Properties predicted by machine learning for known or invented materials (not calculations):

compound  space group  system  functional  remark  result
Si3Ni24Mo4As12P2  No. 148  -  ML-DFT-r2SCAN  -  shear modulus G 67 GPa
NaLaMgTeO6  P21/m  (010) surface, from the bulk band edges  ML-DFT-r2SCAN  -  valence band maximum below the vacuum level 7.0 eV
Ti4CuC2  No. 63  -  ML-DFT-r2SCAN  -  predicted band-gap energy 0.0 eV
Zr5Ga3S  No. 193  -  ML-DFT-r2SCAN  -  plasma frequency 2.3 eV
Ta2N2InGa  No. 121  -  ML-DFT-r2SCAN  -  heat of formation -0.7 eV/atom
CsSmCdSe3  Cmcm  -  ML-r2SCANh  without LO-TO splitting  highest phonon wavenumber at q = 0 (without LO–TO splitting) 208 cm^-1
Mn2SnO4  No. 95  neutral point defect V_O, O-rich  ML-r2SCAN+U  -  formation energy E_f 4.3 eV
Zr4CuGe(100) slab  No. 124  -  ML-DFT-r2SCAN  -  surface energy σ 1.9 J m-2